Estimated by a model fitted to DFT

crystal & space group & system & theory & remark & result \\
\hline
wurtzite GaN & - & complex of the Ga interstitial and the Be_i defect at nearest-neighbour separation & ML-HSE06 & - & fixed-charge binding energy for Be_i(+2) + Ga_i(+1) → Be_i–Ga_i(+3) -0.6 eV \\
diamond cubic Si & - & Pt on Si's site next to interstitial Co & ML-predicted HSE06 & shallow levels aren't counted & +1/0 transition level relative to the CBM (downward) 0.66 eV \\
beta-Ga2O3 & C2/m & nearest-neighbor pair of Zn replacing a Ga atom and a Nb_Ga substitution & ML-predicted HSE06 & - & energy lowering upon pairing, Nb_Ga(+1) + Zn_Ga(-1) → Nb_Ga–Zn_Ga(0) 0.58 eV \\
SiC & P63mc & Ta migration by the interstitial mechanism, 4H, charge +5 & surrogate HSE06 & - & kinetic barrier to long-range diffusion 2.24 eV \\
α-Al2O3 & R-3c & Li on the Al sublattice directly beside Fe at a site normally held by Al & ML-estimated HSE06 & shallow levels aren't counted & +2/+1 thermodynamic level (from VBM) 0.36 eV \\
α-quartz SiO2 & - & C_O-O_i pair & ML-HSE06 & - & defect-pair binding energy for C_O(0) + O_i(-1) → C_O–O_i(-1) 3.53 eV \\
monoclinic ZrO2 & P21/c & nearest-neighbor pair of an O interstitial and a Re atom occupying a Zr site & surrogate HSE06 & - & binding energy (attraction positive) for Re_Zr(-2) + O_i(-2) → Re_Zr–O_i(-4) -0.56 eV \\
zinc-blende GaAs & - & Ca in place of one Ga atom paired with a Ga vacancy & ML-HSE06 & shallow levels aren't counted & E(0/-1) − E_VBM 0.42 eV \\
HfO2 & - & N_O with a neighbouring V_O with charge -1, polar orthorhombic & estimated r2SCAN & - & energy barrier for diffusion (excluding formation) 2.75 eV \\